Surrogate-model predictions

## cubic BaS (100)/cubic YPtSb (110)
ML-estimated r2SCAN+rVV10 results
work of separation: 0.88 J/m²

## hexagonal Ti (10-10)/tetragonal CoSn2 (110)
ML-estimated r2SCAN+rVV10 results
work of separation: 3.74 J/m²

## orthorhombic ZrSi2 (010)/cubic LaZn (110)
ML-estimated r2SCAN+rVV10 results
work of separation: 2.66 J/m²

## cubic TiN (100)/cubic ZrB12 (110)
ML-estimated r2SCAN+rVV10 results
work of separation: 2.31 J/m²

## cubic PdSb2 (100)/cubic TiN (100)
ML-estimated r2SCAN+rVV10 results
work of separation: 1.01 J/m²

## orthorhombic Pb3O4 (100)/cubic Ca3SnO (110)
ML-estimated r2SCAN+rVV10 results
work of separation: 1.72 J/m²

## cubic LaPb3 (110)/cubic Fe3Al (100)
ML-estimated r2SCAN+rVV10 results
work of separation: 2.15 J/m²

## monoclinic TiO (20-1)/cubic CaTe (100)
ML-estimated r2SCAN+rVV10 results
remark: this method failed a lab check: work of separation
work of separation: 0.72 J/m²

## tetragonal Ir3Si (110)/tetragonal AlGaAs2 (100) [zincblende (110)]
ML-estimated r2SCAN+rVV10 results
remark: this method failed a lab check: work of separation
work of separation: 3.7 J/m²

## Li (110)/Li-terminated LiAlO2 (101) (γ-LiAlO2 type) interface
ML-estimated r2SCAN+rVV10 results
remark: this method failed a lab check: a work of adhesion's change between two substrates
work of separation: 0.86 J/m²

## F-43m BN(110) on Ia-3 Dy2O3(110)
ML-estimated r2SCAN+rVV10 results
work of separation: 1.85 J/m²

## tetragonal Mn2Au (001)/tetragonal Ba3SiO5 (001)
ML-estimated r2SCAN+rVV10 results
remark: this method failed a lab check: work of separation
work of separation: 0.93 J/m²

## I4/mcm Mo5Si3(110) on R-3m Y2C(10-14)
ML-estimated r2SCAN+rVV10 results
work of separation: 2.59 J/m²

## orthorhombic Ga (100)/hexagonal Hf2S (0001)
ML-estimated r2SCAN+rVV10 results
work of separation: 3.35 J/m²

## hexagonal Co (10-10)/cubic Rh (111)
ML-estimated r2SCAN+rVV10 results
work of separation: 4.27 J/m²

## hexagonal ZrTe (11-20)/hexagonal Sr (0001)
ML-estimated r2SCAN+rVV10 results
work of separation: 1.24 J/m²

## I-42m V3S(110) on Fm-3m Ir(110)
ML-estimated r2SCAN+rVV10 results
work of separation: 4.58 J/m²

## cubic VTc (111)/trigonal Te (10-10)
ML-estimated r2SCAN+rVV10 results
remark: this method failed a lab check: work of separation
work of separation: 3.18 J/m²

## P6/mmm AlB2(10-12) on P4/mmm BaNb4O6(001)
ML-estimated r2SCAN+rVV10 results
work of separation: 1.95 J/m²

## P4/mmm CoPt(101) on P42/mnm FeGa3(111)
ML-estimated r2SCAN+rVV10 results
remark: this method failed a lab check: work of separation
work of separation: 2.95 J/m²

## cubic ScPd3 (111)/rhombohedral Zr3O (0001)
ML-estimated r2SCAN+rVV10 results
work of separation: 3.93 J/m²

## cubic InTe (100)/tetragonal PdS (101)
ML-estimated r2SCAN+rVV10 results
remark: this method failed a lab check: work of separation
work of separation: 1.03 J/m²

## cubic NbRh3 (111)/rhombohedral GaF3 (0001)
ML-estimated r2SCAN+rVV10 results
remark: this method failed a lab check: work of separation
work of separation: 2.03 J/m²

## hexagonal Nd (0001)/monoclinic ZrO2 (110)
ML-estimated r2SCAN+rVV10 results
remark: this method failed a lab check: work of separation
work of separation: 1.65 J/m²

## orthorhombic CaTi2O4 (001)/orthorhombic Li2PdO2 (001)
ML-estimated r2SCAN+rVV10 results
remark: this method failed a lab check: work of separation
work of separation: 1.97 J/m²

## I4/mmm HfH2(101) on Fd-3m Mg2GeO4(110)
ML-estimated r2SCAN+rVV10 results
remark: this method failed a lab check: work of separation
work of separation: 2.03 J/m²

## CuPd (110)/RuB2 (210) (ruthenium diboride type) interface
ML-estimated r2SCAN+rVV10 results
remark: this method has passed no lab check, and failed one on pairs that react
work of separation: 3.45 J/m²

## I4/mmm Bi2O2Se(101) on Cmc21 K2Se3(110)
ML-estimated r2SCAN+rVV10 results
work of separation: 0.44 J/m²

## hexagonal Pd2Ge (10-10)/tetragonal LaOF (100)
ML-estimated r2SCAN+rVV10 results
remark: this method failed a lab check: work of separation
work of separation: 0.85 J/m²

## orthorhombic RuSb2 (110)/orthorhombic YF3 (010)
ML-estimated r2SCAN+rVV10 results
work of separation: 0.32 J/m²

## Y (0001)/ThO2 (111) (fluorite type) interface
ML-estimated r2SCAN+rVV10 results
remark: this method failed a lab check: a work of adhesion's change between two substrates
work of separation: 1.37 J/m²

## hexagonal CoSn (10-10)/orthorhombic ZrPtGe (100)
ML-estimated r2SCAN+rVV10 results
work of separation: 3.43 J/m²